Estimates, from a fitted model

For each compound: ML-estimated fundamental band gap [eV]; ML-estimated melting point [kelvins]; ML-estimated heat of formation [eV/atom]; ML-estimated room-temperature thermal conductivity [W/(cm K)]; ML-estimated high-frequency dielectric constant
Cs2Ag0.9K0.1InCl6 3.4 809 -1.7 0.0062 3.22
Li₂RuF₆ (lithium ruthenium fluoride) 2.5 900 -2.6 0.0243 2.48
Cl4Ge0.8Si0.2 5.3 274 -1.1 0.0092 2.80
Na₃ScGe₂Br₁₄ 2.9 536 -1.3 0.00469 3.36
Ce₅O₇ (cerium oxide) 2.3 2539 -3.8 0.0335 4.30
SnS₀.₁O₀.₉ 1.5 1106 -1.4 0.0255 6.9
Pt₃As₂O₈ 2.3 1094 -0.9 0.086 4.64
Eu2(SiN2)3 2.4 2072 -1.5 0.121 5.4
Ag₀.₅₉Cu₂.₄₁PS₄ 2.4 1079 -0.36 0.0092 7.1
Cu₀.₉₂Mn₀.₀₈O (copper manganese oxide) 1.4 1300 -0.9 0.0401 7.7
Zn(AsSe₂)₂ 1.5 741 -0.32 0.0120 9.6
magnesium zirconate 6.0 2349 -3.5 0.073 3.85
Tb(LiTe)₃ 1.6 1320 -1.3 0.0128 6.8
zirconium nitride fluoride 3.1 2105 -2.8 0.065 5.2
Pb₃CuGeSe₇ (P6₃) 0.9 893 -0.37 0.00450 10.8
B₀.₆O₀.₄ 3.8 1322 -1.6 0.279 4.03
AlTlCl4 5.4 495 -1.6 0.0062 2.91
Ag2Te0.16W0.84O4 2.9 997 -1.3 0.0078 4.15
Cu₀.₆Zn₁.₄Ta₂O₇ (copper zinc tantalum oxide) 2.9 1755 -2.5 0.0271 4.37
Si₀.₈Ge₀.₂C 2.8 2563 -0.29 1.28 6.6
RbMn3Ir2Pb2O16 0.51 1165 -1.3 0.0319 7.9
Ca₀.₉₅Sr₀.₀₅RuO₃ (calcium strontium ruthenium oxide) 0.51 1831 -2.1 0.0424 8.2
Ag₂BiHO₃ 2.4 812 -0.76 0.0070 5.4
FeBiTi₀.₆Se₂.₄O₉ 2.4 992 -1.4 0.0148 4.87